compound; space group; theory; estimated electronic band gap [eV]
Mg7As14P2PbO32; Pna21; ML-PBE0; 5.1